Compound  Space group  Case  Functional  Result
triclinic Ca2Y6Mg12CoIr3(010) slab  P1  -  ML-r2SCAN  energy of oxygen adsorption with the regularized-restored SCAN (r²SCAN) functional -3.0 eV
hexagonal LaNi2Fe3(10-11) slab  P6/mmm  -  an ML model of the study of adsorption in HSE06 (starting from r2SCAN+rVV10's structures)  HSE06 adsorption energy of CO -2.2 eV
triclinic ScMo6Sb8(001) slab  P1  -  ML-RPBE  DFT (RPBE) adsorption energy for H* -0.1 eV
tetragonal Ta4CrC4(121) slab  I4/m  -  ML-RPBE  DFT (RPBE) adsorption energy for N* -1.4 eV
monoclinic TlV4Se6S2(010) slab  Cm  -  an ML model of the study of adsorption in HSE06 (starting from r2SCAN's structures)  adsorption energy E_ads of O at the HSE06 level 0.7 eV
monoclinic zinc molybdate(010) slab  -  -  an ML model of the study of adsorption in HSE06+D4 (starting from r2SCAN's structures)  Cl adsorption energy (HSE06+D4) 1.3 eV
orthorhombic La3AlO6(131) slab  Cmc21  -  an ML model of the study of adsorption in HSE06 (starting from r2SCAN's structures)  HSE06 adsorption energy of OH 0.6 eV
MoW7O24  Cm  (001) surface  an ML model of the study of adsorption in HSE06 (starting from r2SCAN's structures)  adsorption energy E_ads of H at the HSE06 level -1.1 eV
orthorhombic GdGeSb(210) slab  Pnma  -  ML-RPBE  DFT (RPBE) adsorption energy for H* -0.1 eV
hexagonal Ru2Y(10-11) slab  P-62m  -  an ML model of the study of adsorption in HSE06+D4 (starting from r2SCAN's structures)  adsorption energy E_ads of CH3 calculated using HSE06 with the D4 dispersion correction -0.2 eV
rhombohedral V2Zn17(0001) slab  R-3m  -  ML-RPBE  DFT (RPBE) adsorption energy for S* -1.3 eV
monoclinic VSi2Ni4As3(010) slab  P21/c  -  an ML model of the study of adsorption in HSE06 (starting from r2SCAN+rVV10's structures)  adsorption energy E_ads of S at the HSE06 level -0.8 eV
monoclinic Sc5PtTe4(11-1) slab  C2/m  -  an ML model of the study of adsorption in HSE06+D4 (starting from r2SCAN+rVV10's structures)  S adsorption energy (HSE06+D4) -2.6 eV
orthorhombic Zr9Sb2(010) slab  Pbam  -  ML-RPBE  DFT (RPBE) adsorption energy for O* -3.3 eV
cubic Cu15Al16(100) slab  Fm-3m  -  ML-RPBE  DFT (RPBE) adsorption energy for N* -0.3 eV
orthorhombic PdIn2(011) slab  Fddd  -  ML-RPBE  DFT (RPBE) adsorption energy for H* 0.2 eV
tetragonal CuWO2(001) slab  I41/amd  -  ML-r2SCAN  energy of hydrogen adsorption with the regularized-restored SCAN (r²SCAN) functional -0.3 eV
tetragonal Hf2ZrZn3(001) slab  P4/mmm  -  ML-RPBE  OH adsorption energy using the revised PBE functional of Hammer, Hansen and Nørskov -1.8 eV
rhombohedral AgCo(SeO3)2(02-21) slab  R3  -  an ML model of the study of adsorption in HSE06+D4 (starting from r2SCAN's structures)  adsorption energy E_ads of OH calculated using HSE06 with the D4 dispersion correction 1.3 eV
orthorhombic Ta7ScSi16(311) slab  P222  -  ML-RPBE  DFT (RPBE) adsorption energy for N* -0.9 eV
tetragonal Fe4PdRu3(112) slab  P4/mmm  -  ML-RPBE  DFT (RPBE) adsorption energy for O* -0.4 eV
Ca2Ag6Ga3  P-62m  (10-11) surface  ML-RPBE  DFT (RPBE) adsorption energy for S* -1.6 eV
monoclinic Cs3GeTe3(40-3) slab  C2/c  -  an ML model of the study of adsorption in HSE06+D4 (starting from r2SCAN+rVV10's structures)  adsorption energy E_ads of CO calculated using HSE06 with the D4 dispersion correction -0.2 eV
Al6Zn2Bi2Te13Se  P21/m  (100) surface  ML-r2SCAN  energy of oxygen adsorption with the regularized-restored SCAN (r²SCAN) functional 0.7 eV
monoclinic Pd8Au2Ge(001) slab  C2/m  -  ML-RPBE  DFT (RPBE) adsorption energy for N* 1.1 eV
CaPtZn2  Cmcm  (010) surface  an ML model of the study of adsorption in HSE06 (starting from r2SCAN's structures)  adsorption energy E_ads of O at the HSE06 level -1.0 eV
cubic V2FeIr(110) slab  Fm-3m  -  ML-RPBE  CO adsorption energy using the revised PBE functional of Hammer, Hansen and Nørskov -1.8 eV
As2W3O12  Cmm2  (010) surface  ML-RPBE  DFT (RPBE) adsorption energy for N* 2.4 eV
tetragonal YbNiRuAs2(001) slab  P4/nmm  -  ML-r2SCAN  energy of fluorine adsorption with the regularized-restored SCAN (r²SCAN) functional -2.1 eV
Si3Be2  P4/mmm  (211) surface  ML-RPBE  DFT (RPBE) adsorption energy for H* -0.3 eV
rhombohedral Pt18Ni14IrCu11(0001) slab  R-3m  -  ML-RPBE  DFT (RPBE) adsorption energy for C* 3.1 eV
Rh6AgIn5  Cmmm  (131) surface  an ML model of the study of adsorption in HSE06 (starting from r2SCAN's structures)  HSE06 adsorption energy of CO -2.2 eV